Properties predicted by machine learning for real and hypothetical materials (not first-principles results):

Crystal & Theory & Remark & Result \\
\hline
amorphous Sb44Al37Y19 oxide & ML-r2SCAN & a learned potential made the glass & estimated bandgap with tail states 3.14 eV \\
non-crystalline Se49Sb27Te24 & ML-HSE06 & a learned potential made the glass & estimated energy gap excluding band tails 1.30 eV \\
non-crystalline SiO2-La2O3-SrO (molar ratio 61.1:19.8:19.2) & ML-r2SCAN & a learned potential made the glass & estimated bandgap with tail states 4.48 eV \\
non-crystalline TeO2-La2O3-MgO (molar ratio 74:15.6:10.4) & ML-r2SCAN & a learned potential made the glass & estimated bandgap with tail states 2.75 eV \\